Estimated by a model fitted to DFT

When BaAg2(011) [Imma]/Tb(10-10) [P6_3/mmc] is calculated with ML-predicted r2SCAN+rVV10, the work of separation is 1.35 J/m².
We ran ML-predicted r2SCAN+rVV10 on P4/mmm FePd(101) on Fm-3m PtIn2(110) and found that its work of separation is 2.51 J/m².